| Compound | Symmetry | Case | Theory | Result |
|---|---|---|---|---|
| Pt3GeO8 | Immm | (001) surface | ML-r²SCAN | ionisation energy 6.77 eV |
| triclinic C$_{18}$H$_{46}$Cl$_{2}$N$_{2}$O$_{2}$Si$_{2}$ | P$\bar{1}$ | - | ML-HSE06 | predicted E$_{g}$ 6.46 eV |